Predictions of a model fitted to DFT for materials that may not exist (not calculations).

ML-r2SCAN+rVV10 run on Cd(0001)/KBr(001) (rock salt type) interface (remark: this method failed a lab check) finished: contact angle = 112 degrees
ML-r2SCAN run on Fe6Ni8Sn [Pm-3n] finished: absorption of a small sphere in water (700 to 1350 nm) = 5.05 μm²/μm³